Estimates from a network trained on simulations for real and hypothetical materials (not simulated directly)

crystal; symmetry; system; functional; phonon thermal conductivity of the isotopically pure crystal [W m-1 K-1]
trigonal Ba3 Ga2 O9 W1; P-3m1; evaluated at temperature T = 300 K; ML-r2SCAN; 5.3